crystal; space group; functional; result
BaB2O4; Imma; ML-r2SCAN; effective mass of holes 2.76 m0
TlBi3O4Br2; Amm2; ML-r2SCAN and HSE06; ε(0) 40.8